Calculated results with some random noise added

| formula | system | functional | remark | fixed-charge binding energy for Ti_Hf(-2) + F_i(-1) → Ti_Hf–F_i(-3) [eV] |
|---|---|---|---|---|
| monoclinic HfO2 | Ti on Hf's site next to interstitial F | approximate HSE06 | Ti_Hf–F_i can rearrange into a lower defect; F_i can rearrange into a lower defect | -0.48 |